Rough figures, taken from calculations and perturbed at random

At the approximate HSE06 level, a carbon–nitrogen defect pair (C_Ga–N_i) in wurtzite GaN (space group P6_3mc) shows a pair binding energy (Fermi energy at the conduction band edge, positive means attraction) of 3.84 eV.

According to approximate HSE06, a beryllium–vacancy defect pair (BeAl–VAl) in wurtzite AlN (space group P6_3mc) (remark: Be_Al–v_Al can rearrange into a lower defect; v_Al can rearrange into a lower defect) has a pair binding energy ((Be_Al–Vac_Al)^3- from Be_Al^- + Vac_Al^2-, positive means attraction) of -1 eV.

At the approximate HSE06 level, S on As's site next to Sn on In's site in CuAu-I ordered InGaAs2 (space group P-4m2) (an ordered alloy) shows a pair binding energy (neutral pair from neutral constituents, positive means attraction) of -1.1 eV.

At the approximate HSE06 level, a vacancy of Ca next to a vacancy of Ca in CaF2 (space group Fm-3m) (remark: v_Ca–v_Ca(-4) may not be converged) shows a pair binding energy (Fermi energy at the conduction band edge, positive means attraction) of -2.68 eV.

At the approximate HSE06 level, a silicon–silicon defect pair (SiAs–SiGa) in zinc-blende GaAs (space group F-43m) shows a pair binding energy (Fermi energy at mid-gap, positive means attraction) of 0.72 eV.

According to approximate HSE06, substitutional beryllium on the silicon site paired with substitutional vanadium on the silicon site in 4H-SiC (space group P6_3mc) has a pair binding energy (Fermi energy at the valence band edge, positive means attraction) of 0.13 eV.

At the approximate HSE06 level, a carbon–hydrogen defect pair (C_O–H_i) in bixbyite In2O3 (remark: C_O–H_i(+7) may not be converged; C_O(+6) may not be converged) shows a pair binding energy ((C_O–H_i)^7+ from C_O^6+ + H_i^+, positive means attraction) of -1.2 eV.

According to approximate HSE06, a nitrogen–nitrogen defect pair (N_Si–N_i) in diamond cubic Si (space group Fd-3m) has a pair binding energy ((N_Si–N_i)^0 from N_Si^0 + N_i^0, positive means attraction) of 2.54 eV.